These calculated values have been blurred a little, so none is exact.

For a system consisting of vacancy-assisted diffusion of substitutional magnesium on platinum sites in fcc Pt (Fm-3m), the approximate r²SCAN Eb (solute–vacancy, positive = attractive) is about -0.05 eV.
Method: approximate r²SCAN; property: Eb (solute–vacancy, positive = attractive); structure: vacancy-assisted diffusion of substitutional tantalum on aluminum sites in fcc Al (Fm-3m); value: 0.2 eV.
As for vacancy-assisted diffusion of substitutional niobium on iridium sites in fcc Ir (Fm-3m), the Eb (solute–vacancy, positive = attractive) with approximate r²SCAN comes out at about -0.15 eV.
Q: What is the approximate r²SCAN Eb (solute–vacancy, positive = attractive) for vacancy-assisted diffusion of substitutional tantalum on molybdenum sites in bcc Mo (Im-3m)? A: -0.05 eV.
When W migration by the vacancy mechanism in Cu (Fm-3m, fcc, on Cu's site, paired with a vacancy of Cu) is treated with approximate r²SCAN, the Eb (solute–vacancy, positive = attractive) is 0.0 eV.
Estimated Eb (solute–vacancy, positive = attractive) for Ag migration by the vacancy mechanism in Ti (P63/mmc, hcp, on Ti's site, paired with a vacancy of Ti) (approximate r²SCAN): about 0.11 eV.
As for vacancy-assisted diffusion of substitutional silver on tungsten sites in bcc W (Im-3m), the Eb (solute–vacancy, positive = attractive) with approximate r²SCAN comes out at about 0.66 eV.
The Eb (solute–vacancy, positive = attractive) obtained with approximate r²SCAN for Al migration by the vacancy mechanism in Ni (Fm-3m, fcc, on Ni's site, paired with a vacancy of Ni) is about 0.10 eV.
Going by approximate r²SCAN, the Eb (solute–vacancy, positive = attractive) for vacancy-assisted diffusion of substitutional chromium on molybdenum sites in bcc Mo (Im-3m) should be 0.01 eV.
Method: approximate r²SCAN; property: Eb (solute–vacancy, positive = attractive); structure: vacancy-assisted diffusion of substitutional palladium on gold sites in fcc Au (Fm-3m); value: 0.03 eV.
We consider vacancy-assisted diffusion of substitutional aluminum on titanium sites in hcp Ti (P63/mmc), for which the approximate r²SCAN Eb (solute–vacancy, positive = attractive) is 0.05 eV.
Within the approximate r²SCAN approximation, the Eb (solute–vacancy, positive = attractive) for Ru migration by the vacancy mechanism in Ni (Fm-3m, fcc, on Ni's site, paired with a vacancy of Ni) takes the value about 0.1 eV.
Turning to vacancy-assisted diffusion of substitutional indium on gold sites in fcc Au (Fm-3m), the approximate r²SCAN Eb (solute–vacancy, positive = attractive) amounts to 0.13 eV.
Estimated Eb (solute–vacancy, positive = attractive) for vacancy-assisted diffusion of substitutional titanium on gold sites in fcc Au (Fm-3m) (approximate r²SCAN): 0.06 eV.
The predicted Eb (solute–vacancy, positive = attractive) for vacancy-assisted diffusion of substitutional tungsten on aluminum sites in fcc Al (Fm-3m), using approximate r²SCAN, is about 0.17 eV.
We report the approximate r²SCAN Eb (solute–vacancy, positive = attractive) for vacancy-assisted diffusion of substitutional tungsten on nickel sites in fcc Ni (Fm-3m) as about 0.04 eV.
